Estimates from a network trained on simulations for known or invented materials.

We ran ML-r²SCAN on triclinic NaNd(SO4)2 in P-1 and found that its ε_inf is 2.73.

We ran ML-HSE on orthorhombic InLuO3 in Pnma and found that its ε_inf is 4.09.

We ran ML-HSE on monoclinic Y2Ti2Ni2O7 in C2/m and found that its ε_inf is 6.44.

When tetragonal BaLaOF3 in P4/nmm is calculated with ML-r²SCAN, the ε_inf is 2.85.

We ran ML-r²SCAN on orthorhombic Mg6Ge3Te4Se8 in Pnma and found that its r2SCAN-calculated ε_inf is 6.86.

When Si7Sn2C3O22 in C2/c is calculated with ML-r²SCAN, the r2SCAN-calculated ε_inf is 2.59.

We ran ML-r²SCAN on monoclinic MgZn2Se2S in P21 and found that its r2SCAN-calculated ε_inf is 5.23.

When tetragonal Li2CdS4 in I41/a is calculated with ML-HSE, the ε_inf is 5.22.

We ran ML-HSE on rhombohedral Ho3ScO6 in R-3 and found that its ε_inf is 3.62.

When monoclinic AcPN2 in C2/c is calculated with ML-r²SCAN, the ε_inf is 5.37.

We ran ML-r²SCAN on tetragonal SrCaH4 in P4/nmm and found that its ε_inf is 3.85.

We ran ML-r²SCAN on monoclinic Zn12Hg2P3S6Br7 in Pc and found that its r2SCAN-calculated ε_inf is 5.10.

We ran ML-r²SCAN on triclinic Ba2GdHf7ZnO15F7 in P-1 and found that its ε_inf is 3.59.

We ran ML-r²SCAN on orthorhombic CsNaTiO3 in Cmcm and found that its ε_inf is 3.35.

We ran ML-r²SCAN on rhombohedral CuBiGe2Se6 in R-3 and found that its r2SCAN-calculated ε_inf is 9.7.

When monoclinic Y4Al3ZnCu2O13 in Cm is calculated with ML-r2SCAN and HSE06, the ε_inf is 4.17.

When hexagonal KZnP in P-6m2 is calculated with ML-r2SCAN and r2SCAN+rVV10, the ε_inf is 6.80.

We ran ML-HSE on triclinic AgBiVO5 in P-1 and found that its ε_inf is 5.67.

We ran ML-r²SCAN on monoclinic Ti2SiGeO8 in C2 and found that its r2SCAN-calculated ε_inf is 3.51.

We ran ML-r2SCAN+U and HSE06 on monoclinic In2Fe2Cu2Sb2O13 in C2/c and found that its ε_inf is 4.53.

When tetragonal K3TlTaO3H3 in I4mm is calculated with ML-r²SCAN, the r2SCAN-calculated ε_inf is 3.38.

When monoclinic PuC2N5 in C2/c is calculated with ML-r²SCAN, the ε_inf is 4.65.

When CsRb3Co4F12 in Pm-3m is calculated with ML-r2SCAN+U and HSE06, the ε_inf is 2.36.

We ran ML-r²SCAN on KH2PO4 in Pmc21 and found that its ε_inf is 2.22.